Surrogate-model predictions

PdCu3(110) (Pm-3m) on MnPd(001) (P4/mmm) | ML-estimated r²SCAN+rVV10 | work of separation: 3.29 J/m²